Estimates, from a fitted model

Columns: ML-estimated coefficient of thermal expansion [10⁻⁶/K]; ML-estimated Debye temperature Θ_D [K]
KAs2P3O13, 11.1 498
Mg3Ni0.6Co0.4, 19.1 382
Ce0.86Fe0.14O1.935, 9.7 425
Mg0.8Ge0.2Pt0.95Sb, 11.4 251
Pr3Zn2Sb3S14, 13.0 257
LiScSe2, 18.3 302
CdZn3In12Pb2Se24, 10.1 188
Ta1.88Al2.12, 8.1 375
Al6CTa10, 7.5 341
MnNi2, 12.9 426
Ca2Cl2O, 19.1 324
Bi2SO6, 10.9 290
AgCs3Mo2O8, 26.0 184
F6NaRhSr [P-31c], 19.2 302
Ge66Ni, 7.8 347
COPt2, 8.1 189
PrNi0.7125Sc0.2375Sb, 13.3 253
CsO10, 37.0 186
W0.52Ti0.48, 6.6 330
HgCl0.25Br0.75, 61.8 108
KH3SO5, 31.4 311
BeCuS2, 8.8 392
BaCuO4Pr, 12.6 377
PSiTa, 8.0 489
Ca3Eu2O12Si3, 7.4 501
Tl4Li1.5Na0.5O4Pb [P21/c], 23.0 153
AgTe2, 17.8 167
HgMoSeO6, 18.6 230
Cd(GeN)2, 7.3 364
AgCl9Ti2, 25.2 165
SiTi3, 9.7 436
Ba2CrO6Sb, 9.6 442